These calculated values have been blurred a little, so none is exact

Q: What does approximate r2SCAN give for Ar(i) with charge 0 in Si (space group Fd-3m) (diamond-cubic)?
A: The kinetic barrier to long-range diffusion (in all three dimensions) is 0.96 eV.

Task: estimate the approximate r2SCAN result for migration of the vanadium interstitial in zinc-blende aluminum arsenide (charge state 0, unpaired electrons: 5).
Answer: Em (3D) 1.3 eV

Q: What does approximate r2SCAN give for the Sb interstitial with charge -1 in HfSiO4 (space group I41/amd) (zircon-type)?
A: The hopping barrier for long-range diffusion (along [0 0 1]) is 1.21 eV.

Task: estimate the approximate r2SCAN result for vacancy-assisted In on Al sites (with V_Al) in charge state -3 in Al2O3 (θ-phase).
Answer: hopping barrier for long-range diffusion (along [0 1 0]) 2.5 eV